1. Ni₃PdGa₂ in No. 65: ML-r²SCAN mean interband ε2 from 800 to 2500 nm 42.7